The following values are all machine-learning estimates of the named functional's results, rather than calculations or measurements. Some random noise has been added.

In this work, the binding energy (positive if they attract) (between neutral defects) for a substitutional Cr atom paired with a substitutional Cl atom (CrSi–ClSi) in diamond cubic elemental silicon (Fd$\bar{3}$m) at the surrogate hybrid DFT (HSE06) level is about 2.3 eV.
Entry for Nb on Ge's site next to interstitial Li in diamond-cubic Ge (Fd-3m): surrogate hybrid DFT (HSE06) pair binding energy (neutral pair from neutral constituents, > 0 is attractive) = about 0.9 eV.
For interstitial Nb at the interface of Ge(110) with an overlayer of Tl (remark: an idealized interface), the interface segregation energy (lowest-energy interface site minus semiconductor bulk site) at the surrogate DFT (r2SCAN) level of theory is -1.6 eV.
We consider the Pt(001)/matlockite-type BiOCl(001) interface after the addition of B at a dose of 1.2e15 cm^-2 (remark: not checked against measurements), for which the surrogate DFT (r2SCAN) work of separation (relaxed separated slabs minus the joined interface, per unit area, with the impurity on its preferred side) is 0.0 J/m2.
Surrogate hybrid DFT (HSE06) association energy for neutral defects (positive = bound) for a B(Ge)-Cu(Ge) pair in zincblende SiGe (modeled as an ordered alloy): about 0.3 eV.
The surrogate r²SCAN+rVV10 result for the impurity-modified work of separation of the interface between In(101) and fluorite-type BaF2(111) containing 0.43 ML of F (remark: this method failed a lab check: a work of adhesion's change between two substrates) is 0.81 J/m2.
If you need the work of separation for the Mg(0001)/V-ended A15-type V3Si(001) interface with O at a dose of 2.8e14 cm^-2 (remark: not checked against measurements), surrogate DFT (r2SCAN) gives 1.6 J/m2.
For the E$_b$ for neutral pair from neutral constituents (positive if bound) of the Te$_{\mathrm{N}}$-Zn$_{\mathrm{i}}$ associate in beta-Si$_3$N$_4$, surrogate hybrid DFT (HSE06) yields -0.20 eV.
The value we adopt for the surrogate hybrid DFT (HSE06) pair binding energy (energy cost of separating the pair) for neutral defects of F on S's site next to interstitial Co in 2H-MoS2 (P63/mmc) is 0.50 eV.
With exchange and correlation described by surrogate DFT (r2SCAN), the best-site segregation energy (interface minus semiconductor interior) for the Mo (bcc)/Si(111) heterointerface hosting H at an interstitial site (remark: an idealized interface) is -1.5 eV.
System: a complex of Cl substituting for Sb and Bi substituting for Sb (Cl_Sb–Bi_Sb) in zinc-blende GaSb (F-43m); functional: surrogate hybrid DFT (HSE06); pair binding energy (positive = bound) for neutral defects: about 0.08 eV.
What does surrogate hybrid DFT (HSE06) give for the association energy (neutral defects, energy released on pairing) of a vacancy–Zn defect pair (V_W–Zn_i) in 2H-WSe2? 2.6 eV.
As for a layer of In(101) on a substrate of C-ended tungsten carbide-type WC(0001) with Ti at an areal density of 3.0 nm^-2 sandwiched between them (remark: this method has passed no lab check, and failed one on pairs that react), the relaxed separation energy per unit area with surrogate r²SCAN+rVV10 comes out at 2.0 J/m2.
Estimated pairing energy for neutral defects (isolated defects minus complex) for the vacancy-Sn pair (Va_Zr–Sn_Zr) in O₄SiZr (#141) (surrogate hybrid DFT (HSE06)): -0.2 eV.
If you need the full dissociation energy (cost of separating the cluster into a vacancy and individual dopants, all neutral) for a monovacancy with one N and three C substituted in its first shell in diamond cubic Si (Fd-3m), surrogate hybrid DFT (HSE06) gives 4.2 eV.
